Estimated by a model fitted to DFT

Within surrogate r2SCAN, F in interstitial configuration in the +1 charge state in tetragonal SrTiO3 is found to have a migration barrier of 1.84 eV.
As atom at an interstitial site carrying total charge 0 in SiC in F-43m (3C) was studied in ML-predicted r2SCAN, where its energy barrier for diffusion (excluding formation) equals 1.64 eV.
Within surrogate r2SCAN, P_O bound to a nearest-neighbour O vacancy, q = +1 in BeO in P63mc (wurtzite) is found to have a diffusion barrier of 3 eV.
Within estimated r2SCAN, diffusing Si interstitials carrying total charge +2 in AlAs (zinc-blende) is found to have a rate-limiting migration barrier of 1.19 eV.
Within ML-r2SCAN, migration of interstitial N in GeO2 in P3121 (α-quartz, charge -3) is found to have a migration energy of 1.7 eV.